Sm2FeNi (P63/mmc) by ML-r2SCAN → E_form -0.05 eV atom⁻¹
In2(SiN2)3 (R-3c), Nd on In's site by an ML model of the study of a defect (r2SCAN, against HSE06's band edges, with one trapped carrier's self-interaction removed) (remark: further charges may be stable) → ΔH_f of the defect at E_F = E_VBM + E_g/2 in its most favorable growth limit 0.88 eV
InTl2NaI4 (P2/m, No. 10), (001) surface plane by ML-RPBE → hydrogen adsorption energy calculated with the RPBE functional 1.41 eV
45.5La2O3·37.4SiO2·17.1Al2O3 glass by ML-r2SCAN (remark: a learned potential made the glass) → energy of formation (E_form) -3.45 eV atom⁻¹
stannite Cu2CdGeTe4(001) on a trigonal SrMg2Sb2(0001) substrate by ML-r2SCAN+rVV10 (remark: this method failed a lab check) → interface separation energy 0.77 J/m2
In8Pd4Sr (C2/c, No. 15) by ML-r2SCAN → E_form -0.52 eV atom⁻¹
amorphous SiO2/HfO2 stack with an oxide layer whose cations are 75% rubidium and 25% lead by ML-r2SCAN (remark: a learned potential made the glass; this method failed a lab check; the HfO2 is largely crystalline) → V_t shift -1.832 V
amorphous Ge22Ga14Se43Te21 by an ML model of a learned potential → density ρ 4.74 g/cc
GaN/a-Nb0.6Sc0.4O2.1 interface by ML-r2SCAN with hybrid band edges (remark: a learned potential made the glass; this method failed a lab check) → electron barrier height 1.07 eV
interface of Mg0.5625Zn0.4375Se with GaSb0.1875As0.8125, coherently strained to (110)-oriented InP by ML-HSE06 + SOC (remark: this method failed a lab check) → VBO (Zn0.4375Mg0.5625Se relative to GaAs0.8125Sb0.1875) -1.73 eV
Rh3Y2Ge (R-3m, No. 166) by ML-PBEsol → estimated band gap 0.00 eV
Si0.63Sc0.37O1.581N0.156 glass by ML-r2SCAN+rVV10 (remark: a learned potential made the glass) → Young's modulus 94 GPa
GaBiSr2O6 (P2_1/c, No. 14) by ML-r2SCAN → electron effective mass 0.36 m_0
Ga3AuZr2 (Cm, No. 8) by ML-r2SCAN → estimated band gap 0.00 eV
Gd2BaS4 (Pnma, No. 62), Ba–Gd antisite pair, charge: 0 by ML-r2SCAN → defect formation energy E_form of a closely spaced antisite pair 1.91 eV
57.7Nb2O5·18Ta2O5·19.8SiO2·4.5La2O3 glass by ML-r2SCAN+rVV10 (remark: a learned potential made the glass) → formation energy relative to the pure elements -2.94 eV atom⁻¹
Pt5Ga3 on an AlN(0001) substrate by ML-r2SCAN → interface energy E_int 1.60 J/m2
amorphous Si47Al46Sr7 oxynitride with 40% N by an ML model of a learned potential → density ρ 2.98 g/cc
SiGe3/a-Al0.6Sc0.4O1.5 interface by ML-r2SCAN with hybrid band edges (remark: a learned potential made the glass; this method failed a lab check) → electron barrier height 2.55 eV
bilayer HfGeSe3 by ML-r2SCAN+rVV10 (remark: this method failed a lab check) → separation work 0.296 J/m2
55.6GeO2·27.8B2O3·11.9SiO2·4.6Al2O3 glass by ML-r2SCAN+rVV10 (remark: a learned potential made the glass) → Young's modulus 40.2 GPa
BeSb2 (C2/c, No. 15) by ML-r2SCAN → shear modulus 38.5 GPa
interface of Mg0.75Cd0.25Se with In0.1875Al0.5625Ga0.25As0.375Sb0.625, coherently strained to (001)-oriented Hg0.25Mg0.75Se by ML-HSE06 + SOC (remark: this method failed a lab check) → CBO (In0.1875Al0.5625Ga0.25As0.375Sb0.625 relative to Cd0.25Mg0.75Se) 0.35 eV
P-421c Pd4S(110) on R3c BiAlO3(11-20) by ML-r2SCAN+rVV10 with HSE06 band edges (remark: this method failed a lab check) → electron injection barrier 1.43 eV
Ga3Zn3Zr (R-3m, No. 166) by ML-r2SCAN, quasi-harmonic to first order → mean linear thermal expansion coefficient at 300 K from r2SCAN 15.0 ppm/K
GaSb/In0.125Al0.875As0.6875Sb0.3125 on GaAs(001) by ML-HSE06 + SOC (remark: this method failed a lab check) → VBO (GaSb relative to In0.125Al0.875As0.6875Sb0.3125) 1.05 eV
Os3TaC (Pm-3m, No. 221), (110) surface plane by ML-r2SCAN → surface energy γ 2.39 J/m2
W0.73Hf0.21Ti0.06O1.309N0.948 glass by ML-r2SCAN+rVV10 (remark: a learned potential made the glass) → Young's modulus 106 GPa
Cu4CoInBe5Gd (P2_1/m, No. 11), migration of the Gd vacancy, path: the easiest by ML-r2SCAN on a learned potential's paths → migration energy 2.17 eV
BaGaSn2Au (Cmcm) by ML-r2SCAN → resistivity ρ at 300 K 35.6 μΩ-cm
PdZn6Eu2SrO8 (R3m, No. 160) by ML-PBEsol+U (remark: without LO-TO splitting) → highest Γ-point phonon frequency 615 1/cm
Ge13As16Te60Se11 glass by ML-r2SCAN+D3 (remark: a learned potential made the glass) → estimated E_g excluding tail states 1.05 eV